CdO (100)/BaS (100) | ML-r2SCAN+rVV10 with HSE06 band edges | Ev(CdO) - Ev(BaS): -0.17 eV